Rough figures, taken from calculations and perturbed at random

Calculations on the nearest-neighbour configuration of the Si_Hf substitutional defect and a single Mg atom replacing Hf in HfZrO4 [Pc] (an ordered alloy) with approximate HSE06 (remark: the host may rearrange around Mg_Hf–Si_Hf(+1); a lower state of Mg_Hf–Si_Hf(+1) may be missing; the host may rearrange around Mg_Hf(0)) yield a defect-pair binding energy for Mg_Hf(0) + Si_Hf(+1) → Mg_Hf–Si_Hf(+1) of 1.42 eV.
With approximate HSE06, we obtain for a complex of a gallium atom occupying an aluminum site and zinc on the aluminum site in α-Al2O3 [R-3c] a binding energy associated with Ga_Al(0) + Zn_Al(-1) → Ga_Al–Zn_Al(-1) of -0.04 eV.
With approximate HSE06, we obtain for the nearest-neighbour pair of C at a site normally held by Si and Sn substituting for Si in diamond cubic Si [Fd-3m] a Fermi-level-dependent binding energy at the conduction band's bottom of 0.29 eV.
With approximate HSE06, we obtain for a vacant As site and a single Ga vacancy on neighbouring sites in zinc-blende GaAs (remark: v_As can rearrange into a lower defect; v_Ga can rearrange into a lower defect) a binding energy (attraction positive) for v_As(+1) + v_Ga(-1) → v_As–v_Ga(0) of 2.38 eV.
With approximate HSE06, we obtain for a single N atom replacing O paired with the C_O substitutional defect at nearest-neighbour distance in quartz (SiO2) [P3221] a neutral binding energy of 3.08 eV.
Calculations on a V_Mg vacancy beside gallium on the magnesium site in periclase (MgO) with approximate HSE06 yield an association energy for Ga_Mg(+1) + v_Mg(-2) → Ga_Mg–v_Mg(-1) of 0.17 eV.
With approximate HSE06, we obtain for the Ge_Y-O_i complex in bixbyite Y2O3 a binding energy associated with Ge_Y(+1) + O_i(+1) → Ge_Y–O_i(+2) of 0.13 eV.
Calculations on a Nb_Zr substitution paired with the Zr vacancy in m-ZrO2 with approximate HSE06 (remark: the host may rearrange around Nb_Zr–v_Zr(0); the host may rearrange around v_Zr(0); v_Zr can rearrange into a lower defect) yield a binding energy in the neutral charge state of 2.69 eV.
With approximate HSE06, we obtain for a S_C substitution next to substitutional silicon on the carbon sublattice in diamond (C) a binding energy for all-neutral constituents of 0.05 eV.
With approximate HSE06, we obtain for Al on Hf's site next to a vacancy of O in monoclinic HfO2 [P21/c] a fixed-charge binding energy (q = -2) of -0.29 eV.
With approximate HSE06, we obtain for a complex of a vacant Ga site and a N vacancy in wurtzite GaN a complex binding energy, v_Ga(-3) + v_N(+1) → v_Ga–v_N(-2) of 2.95 eV.
With approximate HSE06, we obtain for Zr on Al's site next to interstitial H in wurtzite AlN a charge-neutral pair binding energy of 3.61 eV.
With approximate HSE06, we obtain for the O_F-H_i pair in CaF2 [Fm-3m] a fixed-charge binding energy (q = +1) of 0.61 eV.
With approximate HSE06, we obtain for Si at a site normally held by B and substitutional Si on the As site on neighbouring sites in zinc-blende BAs a neutral-state association energy of 3.1 eV.
With approximate HSE06, we obtain for an empty O lattice site in the first coordination shell of an empty In lattice site in InGaZnO4 [P2/m] (an ordered alloy) (remark: the host may rearrange around v_In(0)) a binding energy (positive if they attract) (between neutral defects) of 4.77 eV.
Calculations on Mg on Ga's site next to N on O's site in beta-Ga2O3 [C2/m] with approximate HSE06 yield a binding energy, neutral complex from neutral partners of 1.17 eV.
Calculations on an empty Ga lattice site and a single As vacancy on neighbouring sites in In0.5Ga0.5As, with In and Ga in alternate (001) planes (the real alloy is mostly random) with approximate HSE06 (remark: v_Ga can rearrange into a lower defect) yield a binding energy of the neutral pair of 2.52 eV.
With approximate HSE06, we obtain for the Cl_O-Cl_O complex in Cu2O [Pn-3m] (remark: the host may rearrange around Cl_O(-1)) a binding energy for Cl_O(-1) + Cl_O(0) → Cl_O–Cl_O(-1) of 1.17 eV.
With approximate HSE06, we obtain for a complex of nitrogen substituting for tellurium and a vacancy on the zinc site in zinc-blende ZnTe (remark: N_Te–v_Zn(+2) can rearrange into a lower defect; the host may rearrange around N_Te–v_Zn(+2); N_Te–v_Zn can rearrange into a lower defect) a stabilization energy of the pair in N_Te(-1) + v_Zn(0) + 3 h⁺ → N_Te–v_Zn(+2) of 0.48 eV.
With approximate HSE06, we obtain for the N_S substitutional defect with one N atom in place of a host S atom as its nearest neighbour in tungstenite (WS2) [P63/mmc] an association energy for N_S(0) + N_S(0) → N_S–N_S(0) of 0.35 eV.
With approximate HSE06, we obtain for a C_Si substitution next to substitutional Cl on the C sublattice in 4H-SiC [P63mc] (remark: C_Si–Cl_C(-1) can rearrange into a lower defect; C_Si–Cl_C can rearrange into a lower defect) a binding energy at E_F = the conduction band's bottom of 2.49 eV.
With approximate HSE06, we obtain for a H atom at an interstitial site beside a H atom at an interstitial site in rutile GeO2 a binding energy (positive if they attract) (H_i(+1) + H_i(+1) → H_i–H_i(+2)) of -0.57 eV.
Calculations on a single Y atom replacing Zr with Y substituting for Zr as its nearest neighbour in zircon, ZrSiO4 with approximate HSE06 yield a binding energy of the -2 complex of 0.14 eV.
With approximate HSE06, we obtain for the Si_Al-V_La pair in rhombohedral LaAlO3 [R-3c] (remark: the host may rearrange around Si_Al–v_La(+1)) a reaction energy gain for Si_Al(+1) + v_La(0) → Si_Al–v_La(+1) of -0.09 eV.